Surrogate-model predictions

Li3As (0001)/Rb2CaH4 (001) stack
functional: estimated r²SCAN+rVV10
work of separation: 0.37 J/m²

Fm-3m Ni(111) on Fm-3m SnTe(110)
functional: estimated r²SCAN+rVV10
remark: this method failed a lab check: work of separation
work of separation: 1.75 J/m²